- EuReBi5IO12 [P4/mmm, No. 123]: ML-r2SCAN phonon free energy at 600 K -107 meV atom⁻¹
- Ba2InC2 [Cmce, No. 64]: ML-r2SCAN phonon free energy at 600 K -166 meV atom⁻¹
- BaCaMgP2 [P2/m]: ML-r2SCAN+rVV10 phonon free energy at 600 K -139 meV atom⁻¹
- Np(Se2S6)2 [I41/a, No. 88]: ML-r2SCAN phonon free energy at 600 K -151 meV atom⁻¹
- La6Nd9Sb5O35 [P1, No. 1]: ML-r2SCAN phonon free energy at 600 K -69 meV atom⁻¹
- Ta3Pd [Pm-3n, No. 223]: ML-r2SCAN phonon free energy at 600 K -196 meV atom⁻¹
- Nb4GeC2As [P-6m2, No. 187]: ML-r2SCAN phonon free energy at 600 K -83 meV atom⁻¹
- Ca3GeO5 [P63mc]: ML-r2SCAN phonon free energy at 600 K -55 meV atom⁻¹
- Cu3Cr8SnO16 [R3m, No. 160]: ML-r2SCAN phonon free energy at 600 K -29 meV atom⁻¹
- K4HfTe4 [P42/nmc]: ML-r2SCAN+rVV10 phonon free energy at 600 K -258 meV atom⁻¹
- CsHfSbC2O9 [Pnnm, No. 58]: ML-r2SCAN phonon free energy at 600 K -28 meV atom⁻¹
- BaPr2CuO5 [P4/mbm, No. 127]: ML-r2SCAN phonon free energy at 600 K -97 meV atom⁻¹
- Ga2PtO5 [C2/c, No. 15]: ML-r2SCAN phonon free energy at 600 K -28 meV atom⁻¹
- Er3RhAl3Ge2 [P-62m, No. 189]: ML-r2SCAN phonon free energy at 600 K -149 meV atom⁻¹
- HfTa2N4 [C2/m, No. 12]: ML-r2SCAN phonon free energy at 600 K -44 meV atom⁻¹
- BaNaCaReO6 [P21, No. 4]: ML-r2SCAN phonon free energy at 600 K -76 meV atom⁻¹
- Zn2ZrO4 [Pnma, No. 62]: ML-r2SCAN phonon free energy at 600 K -61 meV atom⁻¹
- Al8Ga7BiC8O8 [P63mc, No. 186]: ML-r2SCAN phonon free energy at 600 K -11 meV atom⁻¹
- Pr2FeAlO6 [R-3, No. 148]: ML-r2SCAN+U phonon free energy at 600 K -50 meV atom⁻¹
- Mn2Al3O8 [P63mc]: ML-r2SCAN+U phonon free energy at 600 K 9 meV atom⁻¹
- FeCrAsO6 [P42nm, No. 102]: ML-r2SCAN phonon free energy at 600 K -8 meV atom⁻¹
- Ca2Mn3O8 [P63mc, No. 186]: ML-r2SCAN+U phonon free energy at 600 K -20 meV atom⁻¹
- CaY2F8 [C2/m]: ML-r2SCAN phonon free energy at 600 K -84 meV atom⁻¹
- MnTa2Se2S4 [P1]: ML-r2SCAN+rVV10 phonon free energy at 600 K -122 meV atom⁻¹